Surrogate-model predictions

Pm-3m HoTl(110)/Cmcm BaPd(111) stack by ML-predicted r2SCAN+rVV10 → work of separation (WoS) 1.61 J m⁻²
R-3m Ca2AsI(0001) on Pnma BaSi2O5(100) by ML-predicted r2SCAN+rVV10 → work of separation (WoS) 0.31 J m⁻²
Pm-3m TmAu(100)/F-43m GaN(110) stack by ML-predicted r2SCAN+rVV10 (remark: this method failed a lab check: work of separation) → work of separation (WoS) 2.79 J m⁻²
Pnma PtGe(001)/I4/mmm Y2BiO2(103) stack by ML-predicted r2SCAN+rVV10 → work of separation (WoS) 1.33 J m⁻²